Surrogate-model predictions

At the surrogate r²SCAN+rVV10 level, R-3m RbSmS2(10-14) on P63/mmc BN(0001) shows a work of separation of 0.26 J/m².
According to surrogate r²SCAN+rVV10, I-42d MgGeP2(001) on P-3m1 CaCd2Sb2(0001) has a work of separation of 0.91 J/m².
At the surrogate r²SCAN+rVV10 level, the cubic V3Si(100)/cubic LaZn(100) interface shows a work of separation of 3.01 J/m².
According to surrogate r²SCAN+rVV10, the orthorhombic NbB(010)/trirutile MgSb2O6(100) interface (remark: this method failed a lab check: work of separation) has a work of separation of 3.96 J/m².
According to surrogate r²SCAN+rVV10, the hexagonal Mg(0001)/Cu3Au-type VIr3(111) interface has a work of separation of 3.26 J/m².
At the surrogate r²SCAN+rVV10 level, the bct In(001)/cubic ScN(100) interface (remark: this method failed a lab check: work of separation) shows a work of separation of 0.93 J/m².
At the surrogate r²SCAN+rVV10 level, I41md TaP(101) on P4bm Ba2TiSi2O8(110) (remark: this method failed a lab check: work of separation) shows a work of separation of 1.59 J/m².
According to surrogate r²SCAN+rVV10, I-4 Zr3Te(101) on Cmcm InVO4(010) (remark: this method failed a lab check: work of separation) has a work of separation of 3.21 J/m².
At the surrogate r²SCAN+rVV10 level, the face-centered cubic Au(111)/cubic Sc3InN(110) interface shows a work of separation of 2.84 J/m².
At the surrogate r²SCAN+rVV10 level, I4/mmm Y2BiO2(103) on Fm-3m DyH2(110) shows a work of separation of 1.18 J/m².
At the surrogate r²SCAN+rVV10 level, the B1 CdO(100)/rhombohedral BaSnF6(01-12) interface shows a work of separation of 0.48 J/m².
According to surrogate r²SCAN+rVV10, the hexagonal HfB2(10-11)/rhombohedral CuAlO2(01-12) interface (remark: this method failed a lab check: work of separation) has a work of separation of 1.54 J/m².
At the surrogate r²SCAN+rVV10 level, the trigonal Ta2C(10-10)/rutile-type RuO2(110) interface shows a work of separation of 5.9 J/m².
At the surrogate r²SCAN+rVV10 level, I4/mmm ZrH2(112) on Fm-3m MgO(100) (remark: this method failed a lab check: work of separation) shows a work of separation of 0.94 J/m².
At the surrogate r²SCAN+rVV10 level, the cubic FeCo(110)/α-GaF3(10-14) interface (remark: this method failed a lab check: work of separation) shows a work of separation of 1.37 J/m².
At the surrogate r²SCAN+rVV10 level, the B2 YbIn(110)/bcc Cs(100) interface shows a work of separation of 0.54 J/m².
At the surrogate r²SCAN+rVV10 level, the trigonal Ta2C(10-10)/tetragonal Ti5Te4(110) interface shows a work of separation of 2.14 J/m².
At the surrogate r²SCAN+rVV10 level, the cubic YN(100)/anti-K2NiF4-type Ca4P2O(001) interface shows a work of separation of 0.74 J/m².
According to surrogate r²SCAN+rVV10, the orthorhombic Y3Ge5(011)/tetragonal ZnGeAs2(100) interface (remark: this method failed a lab check: work of separation) has a work of separation of 1.56 J/m².
According to surrogate r²SCAN+rVV10, the tetragonal Cu2CdSiTe4(001)/cubic InP(100) interface has a work of separation of 1.34 J/m².
According to surrogate r²SCAN+rVV10, the cubic NiAl(110)/cubic LiZn(110) interface has a work of separation of 2.38 J/m².
At the surrogate r²SCAN+rVV10 level, the Re(0001)/Al-terminated Ti2AlC(0001) interface (remark: this method has passed no lab check, and failed one on pairs that react) shows a work of separation of 4.18 J/m².
According to surrogate r²SCAN+rVV10, the W(110)/YOF(0001) interface (remark: this method failed a lab check: a work of adhesion's change between two substrates) has a work of separation of 0.64 J/m².
At the surrogate r²SCAN+rVV10 level, the Y(0001)/V2C(110) interface (remark: this method has passed no lab check, and failed one on pairs that react) shows a work of separation of 3.2 J/m².